# Surrogate-model predictions for possibly hypothetical materials (not simulated directly)

1. CaFe₁₄CoB₈ (Immm, no. 71), boron vacancy migration, path: the easiest: ML-r2SCAN on a learned potential's paths migration barrier 2.1 eV
2. LaPt4Si12 (Im-3): ML-r2SCAN estimated band gap 0.0 eV
3. Pnma SrZrO₃(001) grown on Pca2₁ CoAsS(010): ML-r2SCAN+rVV10 (remark: this method failed a lab check) work of separation 1.1 J/m²
4. CaSn3Te4 (R-3m), (0001) surface, from the bulk band edges: ML-HSE06 ionization potential 3.9 eV
5. Ca4Zn4Po7Se (P21/c), at 300 K: ML-r2SCAN isotopically pure lattice thermal conductivity 0.7 W/(m K)
6. R3̄m KLaTe₂(101̄4)/Fd3̄m ZnGa₂O₄(110): ML-r2SCAN+rVV10 with HSE06 band edges valence offset (film less substrate) 3.0 eV
7. KCaLa₃Ag₂S₄O₃ (P1̄, no. 2): ML-r2SCAN+rVV10 hole mass 1.4 m_e
8. amorphous In₂O₃-ZnO-SnO₂-Al₂O₃ (29.9 mol% SnO₂, 24.7 mol% In₂O₃ and 5.2 mol% Al₂O₃, balance ZnO): ML-r2SCAN+rVV10 (remark: a learned potential made the glass) density 6.3 g/cm³
9. full-Heusler TiNi₂Sn, (110) face: ML-r2SCAN adsorption energy of Cl by r2SCAN -2.2 eV
10. In₃GaAs₄ (P4̄3m, no. 215), substitutional tin impurity at the indium site (Sn_{In}): ML-HSE06 (remark: further charges may be stable) transition level above valence band (0/-1) 1.1 eV
11. Fe₃IrGa₄ (Pm, no. 6): ML-r2SCAN, quasi-harmonic to first order mean linear thermal expansion at 300 K by r2SCAN 13 10⁻⁶/K
12. Sr₂CeZnS₅ (Cmc2₁, no. 36): ML-r2SCAN mean electron mass 36 electron masses
13. amorphous As40Ge18Te42: ML-r2SCAN+rVV10 (remark: a learned potential made the glass) Young's modulus 23 GPa
14. ScIr₂B₂ (I4/mmm, no. 139): ML-r2SCAN estimated band gap 0.0 eV
15. CsNaSnF₆ (Pbcn, no. 60): ML-r2SCAN (remark: without LO-TO splitting) top optical phonon 585 cm⁻¹
16. interface between a-Ta₂O₅ and InAlAs₂: ML-r2SCAN with hybrid band edges (remark: a learned potential made the glass; this method failed a lab check) electron barrier 0.9 eV
17. Na3Sc(PO4)2 (C2/m), (010) surface: ML-r2SCAN+rVV10 ionization potential 5.7 eV
18. (Ba,Gd)Ox-inserted amorphous SiO₂/HfO₂ (inserted cations: 75% Ba, 25% Gd): ML-r2SCAN (remark: a learned potential made the glass; this method failed a lab check; the HfO2 is largely crystalline) threshold shift -1.16 V
19. BaSr₂MgSi₂O₈ (P3̄m1, no. 164), substitutional lithium impurity at the magnesium site (Li_{Mg}), in the growth regime where the defect forms most readily: ML-r2SCAN with HSE06 band edges (remark: further charges may be stable) formation energy with Fermi level in mid gap -0.8 eV
20. Sc6WS2 (P-62m): ML-r2SCAN estimated band gap 0.0 eV
21. amorphous H₄₀Ba₃₉B₁₃C₈ (mass density 1.872 g cm⁻³): ML-r2SCAN+rVV10 (remark: a learned potential made the glass) formation energy -0.6 eV/atom
22. CaMgTeS (P3m1, no. 156), (112̄0) face: ML-r2SCAN surface energy 0.4 J/m²
23. Cs₅K₃Bi₄P₂Au₁₀ (P1̄, no. 2): ML-r2SCAN+rVV10 mean lattice thermal conductivity with one isotope of each element at 300 K by the Boltzmann equation in r2SCAN 0.28 W/(m K)
24. Fm3̄m Co₂MnGa(100) grown on Fm3̄m Au(110): ML-r2SCAN+rVV10 (remark: this method failed a lab check) work of separation 3.4 J/m²